Machine-learning estimates, not calculations

ML-predicted r2SCAN+rVV10 gives the cubic SrZrO3(110)/tetragonal CdSnAs2(100) interface a work of separation of 0.63 J/m2.
ML-predicted r2SCAN+rVV10 gives P6/mmm YB2(10-10) on P-3m1 Sb2Te(0001) a work of separation of 2.03 J/m2.
ML-predicted r2SCAN+rVV10 predicts that the tetragonal MnPd(001)/cubic TmMg(110) interface has a work of separation of 2.84 J/m2.
ML-predicted r2SCAN+rVV10 gives the B2 VTc(111)/rhombohedral RbNdO2(0001) interface (remark: this method failed a lab check: work of separation) a work of separation of 0.61 J/m2.
ML-predicted r2SCAN+rVV10 gives the fcc Pt(110)/tetragonal TiAl(110) interface a work of separation of 5.52 J/m2.
ML-predicted r2SCAN+rVV10 predicts that the cubic V3Sb(110)/tetragonal AlInP2(100) [zincblende (110)] interface (remark: this method failed a lab check: work of separation) has a work of separation of 3.71 J/m2.
ML-predicted r2SCAN+rVV10 gives the fcc Pd(111)/trigonal MgCl2(0001) interface (remark: this method failed a lab check: work of separation) a work of separation of 0.41 J/m2.
ML-predicted r2SCAN+rVV10 predicts that the rhombohedral Bi(01-12)/tetragonal LuVO4(110) interface (remark: this method failed a lab check: work of separation) has a work of separation of 0.28 J/m2.
ML-predicted r2SCAN+rVV10 predicts that the β-Ta2N(10-10)/hexagonal Zr(10-10) interface has a work of separation of 4.67 J/m2.
ML-predicted r2SCAN+rVV10 predicts that the TaN(11-20) (P-62m)/orthorhombic TlF3(010) interface (remark: this method failed a lab check: work of separation) has a work of separation of 2.08 J/m2.
ML-predicted r2SCAN+rVV10 gives the hexagonal Pt2B(0001)/cubic RbH(100) interface (remark: this method failed a lab check: work of separation) a work of separation of 1.32 J/m2.
ML-predicted r2SCAN+rVV10 predicts that the fluorite-type DyH2(110)/cubic FeRh(110) interface has a work of separation of 2.32 J/m2.
ML-predicted r2SCAN+rVV10 predicts that the monoclinic Ga2O3(100)/orthorhombic RuGa2(111) interface has a work of separation of 0.77 J/m2.
ML-predicted r2SCAN+rVV10 predicts that the cubic Nb3Sn(110)/tetragonal ZrSiSe(001) interface has a work of separation of 1.89 J/m2.
ML-predicted r2SCAN+rVV10 gives the antifluorite Ir2P(110)/rhombohedral TiNb3O6(10-11) interface (remark: this method failed a lab check: work of separation) a work of separation of 1.37 J/m2.
ML-predicted r2SCAN+rVV10 predicts that the orthorhombic W2C(101)/β-W(111) interface has a work of separation of 6.39 J/m2.